Rough figures, taken from calculations and perturbed at random.

Result for the Hf_La-N_O complex in hexagonal La2O3 (remark: a level of Hf_La(0) may be missing), approximate HSE06 level, association energy (positive = bound) for neutral pair from neutral constituents: 3.22 eV.
For the Si_Hf-H_i complex in ordered Hf0.5Zr0.5O2 (Pc, #7, an ordered alloy), the association energy (positive = bound) for neutral pair from neutral constituents at the approximate HSE06 level of theory is 1.4 eV.
Going by approximate HSE06, the association energy (positive = bound) for neutral pair from neutral constituents for Mg on Al's site next to Si on Al's site in α-Al2O3 (R-3c) should be about 7.57 eV.
The association energy (positive = bound) for neutral pair from neutral constituents obtained with approximate HSE06 for the Ga_Si-Ti_Si complex in 4H-SiC (P63mc, #186) is 0.21 eV.
Approximate HSE06 association energy (positive = bound) for neutral pair from neutral constituents for the Al_Hf-Al_Hf complex in polar orthorhombic HfO2 (Pca21, #29) (remark: the host may rearrange around Al_Hf–Al_Hf(0)): about 1.4 eV.
